Approximate values from a learned model for possibly hypothetical materials

ML-r2SCAN+rVV10 run on BeReON2H (Pm) finished: shear modulus = 101 GPa